Surrogate-model predictions for real and hypothetical materials (not simulated directly):

interface between Pt(111) and fluorite-structured BaF2(110) by ML-r²SCAN+rVV10 with HSE06 band edges → electron barrier 5.12 eV